ML estimates for possibly hypothetical materials (not calculations).

We ran ML-r2SCAN meta-GGA on the Si5Pd2(11-2) surface (C2/m, monoclinic) and found that its vacuum work function is 4.72 eV.